Estimates, from a fitted model

Columns: ML-estimated optical refractive index; ML-estimated heat of formation [eV per atom]; ML-estimated high-frequency dielectric constant
Ga0.97CuBi0.03CCl4O, 1.67, -1.01, 2.75
Ba3Ga2Ge3O12, 1.76, -2.55, 3.08
Li2CrSe4, 2.89, -0.79, 6.7
Sr0.2Ba0.8Al2Te4, 2.57, -1.07, 6.3
CeTeO3Br, 2.01, -2.37, 4.08
Pb2SeO5, 2.04, -1.12, 4.09
Ba5V3O12Br, 1.87, -3.04, 3.44
Nb3H4P3O13, 1.87, -2.22, 3.58
Sn3As4, 3.82, -0.10, 21.6
Sr2TeBr2F6, 1.63, -2.86, 2.73
LiScSe2, 2.74, -1.80, 6.8
Si(TeO3)2, 1.95, -1.76, 3.80
K2Co2(SO4)3, 1.59, -1.76, 2.62
YbGaO3, 2.00, -3.05, 3.91
MnIN2O2, 1.91, -0.53, 3.68
MgCu2H2S3O13, 1.66, -1.55, 2.84
rubidium calcium trichloride, 1.58, -2.62, 2.53
Cs2Co2Se3Cl12, 1.82, -1.06, 3.31
Cs2CoS2O14H12 [No. 14], 1.49, -1.36, 2.27
Ba3Sr2Sn2N6, 2.58, -0.70, 6.0
Zn0.38Sr0.31Ba0.279Sn0.031Cl2, 1.72, -2.30, 2.99
europium triiodide [No. 148], 2.35, -1.48, 5.4
Al2GeO2.7F3.3H0.09, 1.64, -3.15, 2.69
Pb0.552Cd0.2512Mn0.0218Sr0.175F2, 1.67, -2.71, 2.79
VIO2 [No. 221], 2.70, -1.79, 6.7
Mn0.74TeCd0.26 [No. 216], 2.66, -0.50, 6.9
ammonium trifluorocuprate(II), 1.52, -1.21, 2.32
CsRb2Mg3P4ClO14, 1.56, -2.78, 2.42
FeMnI2Cl2, 2.05, -0.94, 4.18
Gd0.2Lu0.8ZnPO, 2.93, -2.04, 8.0
Cu2Si3Pb3O11, 1.96, -2.08, 3.73
Ca0.405Sr0.336Ba0.2331Pb0.0259F2, 1.47, -4.14, 2.18